Estimates, from a fitted model

Table. ML-estimated bandgap [electronvolts].
Ca6Sb2O11: 4.4
BaAlSeCl: 1.9
Ba0.96Sr0.04F2: 10.4
tetragonal In1.25Ga0.75HgSe4 (I-4): 1.6
K9Sc5.2Bi7.8S24: 1.5
BeSiSb2: 1.2
Al0.4In0.6As: 1.3
ScSnBiTe4: 0.21
La0.3Gd0.7BiSSeO: 0.59
Ba0.46Eu0.54Cd2As2: 0.66
Sm12Sc2Si3Se13O17: 1.9
K3.4Rb0.6Nb2S11: 2.3
Mn2BaTe3: 1.6
AgZnAs: 0.43
Ga3SiAg3S8: 2.9
Te0.9S0.1: 0.54